| compound | symmetry | theory | remark | result |
|---|---|---|---|---|
| Ga11Al9As31Te42Se7 glass | - | ML-HSE06 | a learned potential made the glass | estimated gap without tail states 1.60 eV |
| AlAsCaCoRu | P1, #1 | ML-r²SCAN | - | shear modulus 43.5 GPa |